Estimated by a model fitted to DFT

crystal, space group, case, theory, remark, result
cubic BN, -, complex of Mg on the B site and a Mn atom at an interstitial site, ML-estimated HSE06, shallow levels aren't counted, ε(+1/0) above the valence band maximum 3.22 eV
monoclinic HfO2, P21/c, C_O substitutional defect directly beside Be occupying one Hf site, estimated HSE06, shallow levels aren't counted, +2/0 thermodynamic level below the CBM 2.18 eV
beta-Si3N4, -, Ga on the N sublattice in the first coordination shell of the Be-on-Si substitution, estimated HSE06, shallow levels aren't counted, transition level below conduction band (+4/+3) 5.55 eV
4H-SiC, -, single K interstitial immediately neighbouring Cl occupying one Si site, ML-estimated HSE06, shallow levels aren't counted, (+2/+1) level measured from the valence band maximum 1.51 eV
bixbyite In2O3, Ia-3, nearest-neighbor pair of a Sc_In substitution and Hf at an In site, estimated HSE06, -, binding energy of the complex formed via Hf_In(+1) + Sc_In(+1) → Hf_In–Sc_In(+2) -0.15 eV
diamond cubic Si, Fd-3m, S_Si-Cr_i complex, ML-estimated HSE06, -, binding energy (positive if they attract) (Fermi level at the conduction band's bottom) 1.4 eV
zinc-blende GaAs, F-43m, Mg_Ga-K_i complex, estimated HSE06, -, binding energy associated with Mg_Ga(-1) + K_i(+1) → Mg_Ga–K_i(0) 0.42 eV
α-Al2O3, -, In on Al's site next to Si on Al's site, surrogate HSE06, shallow levels aren't counted, transition level for +1/-1 relative to the VBM 6.77 eV
C, Fd-3m, "vanadium (V, which isn't a vacancy) on C's site next to interstitial H", ML-predicted hybrid DFT (HSE06), shallow levels aren't counted, transition level above valence band (0/-1) 4.55 eV
diamond-cubic Ge, -, Cl_Ge-Ga_Ge pair, ML-estimated HSE06, -, E_B (neutral) 1.58 eV
beta-Ga2O3, C2/m, aluminum in place of one gallium atom paired with a boron atom occupying a gallium site, estimated HSE06, -, binding energy evaluated at the host's own trapped hole's level 0.04 eV
wurtzite AlN, P63mc, Sc on Al's site next to Sn on Al's site, estimated HSE06, -, binding energy when E_F lies at mid-gap -0.02 eV
zinc-blende ZnS, -, complex of In replacing a Zn atom and a Na interstitial, ML-predicted HSE06, -, energy gain upon In_Zn(0) + Na_i(+1) + e⁻ → In_Zn–Na_i(0) 0.28 eV
CaF2, Fm-3m, "migration of interstitial Be, fluorite-type, charge +2", estimated HSE06, -, kinetic barrier to long-range diffusion 0.96 eV
rutile (TiO2), -, first-neighbour pair formed by I on the O sublattice and substitutional P on the O site, ML-HSE06, -, "energy lowering upon pairing, I_O(+1) + P_O(+7) → I_O–P_O(+8) -0.15 eV"
cubic Sc2O3, Ia-3, Cd on Sc's site next to interstitial F, ML-estimated HSE06, -, binding energy for Cd_Sc(-1) + F_i(-1) → Cd_Sc–F_i(-2) -0.13 eV
wurtzite GaN, -, Sn substituting for Ga as a nearest neighbour of F occupying one N site, ML-HSE06, -, binding energy (positive if they attract) (F_N(0) + Sn_Ga(+1) → F_N–Sn_Ga(+1)) 1.11 eV
ceria (CeO2), -, Li substituting for Ce immediately neighbouring substitutional W on the Ce site, ML-predicted HSE06, -, neutral complex dissociation energy 4.35 eV
"In0.5Ga0.5As, with In and Ga in alternate (001) planes (the real alloy is mostly random)", -, Cl_As substitutional defect as a nearest neighbour of one Te atom in place of a host As atom, ML-predicted HSE06, shallow levels aren't counted, +3/+1 ionization level above the VBM 0.25 eV
orthorhombic Si2N2O, -, nearest-neighbor pair of titanium substituting for silicon and calcium at a silicon site, estimated HSE06, shallow levels aren't counted, transition level above valence band (-1/-2) 2.37 eV
LiTaO3, -, "interstitial N in the -1 charge state, rhombohedral", ML-HSE06, -, hopping barrier for long-range diffusion 1.09 eV
monoclinic ZrO2, P21/c, Cl_O-W_Zr complex, ML-HSE06, shallow levels aren't counted, thermodynamic -1/-2 level above the valence band 5 eV
"Hf0.5Zr0.5O2 in hafnia's polar orthorhombic form, with Hf and Zr in alternate (001) planes", -, Be-on-Zr substitution immediately neighbouring a single Li interstitial, ML-predicted HSE06, -, complex binding energy with E_F at the host's own trapped hole's level 0.88 eV
zinc-blende SiGe, F-43m, "Ga_Si-Li_Si pair, an ordered alloy", estimated HSE06, shallow levels aren't counted, (-1/-2) level measured from the valence band maximum 0.42 eV